Predictions of a model fitted to DFT (not simulated directly)

When amorphous Sn₂₇.₄Zn₇.₄₇W₀.₇₁O₆₄.₄₁ is calculated with ML-r²SCAN+rVV10 (remark: a learned potential made the glass), the mean cation coordination number is 5.58. When amorphous Ge67In33 oxide is calculated with ML-r²SCAN+rVV10 (remark: a learned potential made the glass), the mean cation coordination number is 4.80. We ran ML-r²SCAN+rVV10 on amorphous Pb57Nb28W9Ga6 oxide (remark: a learned potential made the glass) and found that its mean cation coordination number is 5.22. We ran ML-r²SCAN+rVV10 on amorphous Zn35Co28In22Sn15 oxide (remark: a learned potential made the glass) and found that its mean cation coordination number is 4.95. We ran ML-r²SCAN+rVV10 on amorphous Sn₁₇.₂In₁₀.₅Hf₇.₄O₆₄.₉ (remark: a learned potential made the glass) and found that its mean cation coordination number is 5.94. When amorphous Al₁₇.₄Ta₁₆.₁O₆₆.₄ is calculated with ML-r²SCAN+rVV10 (remark: a learned potential made the glass), the mean cation coordination number is 5.07. We ran ML-r²SCAN+rVV10 on amorphous Si₂₇.₈Al₈.₃O₅₅.₆N₈.₃ (remark: a learned potential made the glass) and found that its mean cation coordination number is 4.02. When amorphous Ga₁₇.₁Y₁₁.₄Hf₉.₅O₆₁.₉ is calculated with ML-r²SCAN+rVV10 (remark: a learned potential made the glass), the mean cation coordination number is 5.57. When amorphous Ge50Ga28Sn22 oxide is calculated with ML-r²SCAN+rVV10 (remark: a learned potential made the glass), the mean cation coordination number is 4.76. We ran ML-r²SCAN+rVV10 on amorphous Ti67Sr33 oxide (remark: a learned potential made the glass) and found that its mean cation coordination number is 6.10. When amorphous Si₁₇.₆Zr₁₁.₁P₃.₉O₆₇.₃ is calculated with ML-r²SCAN+rVV10 (remark: a learned potential made the glass), the mean cation coordination number is 4.58. When amorphous Sn₂₁.₉P₉.₈O₆₈.₃ is calculated with ML-r²SCAN+rVV10 (remark: a learned potential made the glass), the mean cation coordination number is 5.21. We ran ML-r²SCAN+rVV10 on amorphous Si₂₃.₇Ca₁₅.₈O₅₅N₅.₄ (remark: a learned potential made the glass) and found that its mean cation coordination number is 4.84. We ran ML-r²SCAN+rVV10 on glassy Si0.77Zr0.23O0.8N0.8 (remark: a learned potential made the glass) and found that its mean cation coordination number is 4.39. When amorphous Sn₁₈.₉Ge₆.₉W₅.₇O₆₈.₆ is calculated with ML-r²SCAN+rVV10 (remark: a learned potential made the glass), the mean cation coordination number is 5.39. We ran ML-r²SCAN+rVV10 on amorphous La₂₄.₈Al₁₅.₂O₆₀ (remark: a learned potential made the glass) and found that its mean cation coordination number is 5.76. When amorphous Al₂₃.₆Ti₁₀.₈Sr₄.₃O₆₁.₃ is calculated with ML-r²SCAN+rVV10 (remark: a learned potential made the glass), the mean cation coordination number is 5.12. We ran ML-r²SCAN+rVV10 on amorphous Zn₂₂.₇Te₁₅.₄P₂.₄O₅₉.₅ (remark: a learned potential made the glass) and found that its mean cation coordination number is 4.22. We ran ML-r²SCAN+rVV10 on amorphous Ta₁₄Nb₉.₈La₆.₇O₆₉.₅ (remark: a learned potential made the glass) and found that its mean cation coordination number is 6.11. We ran ML-r²SCAN+rVV10 on amorphous Ti₂₄.₄Pb₆.₆Bi₅.₅O₆₃.₆ (remark: a learned potential made the glass) and found that its mean cation coordination number is 5.72. We ran ML-r²SCAN+rVV10 on amorphous Si₁₈.₈₁B₁₇Zr₀.₃₆O₆₃.₈₃ (remark: a learned potential made the glass) and found that its mean cation coordination number is 3.52. We ran ML-r²SCAN+rVV10 on amorphous Si₂₈.₇Zr₈.₁O₄₂.₃N₂₀.₉ (remark: a learned potential made the glass) and found that its mean cation coordination number is 4.35. We ran ML-r²SCAN+rVV10 on amorphous Hf₂₀.₂Sc₁₁.₁La₈.₃O₄₁.₆N₁₈.₇ (remark: a learned potential made the glass) and found that its mean cation coordination number is 5.92. When amorphous Nb₂₂.₁In₉O₆₈.₈ is calculated with ML-r²SCAN+rVV10 (remark: a learned potential made the glass), the mean cation coordination number is 5.63.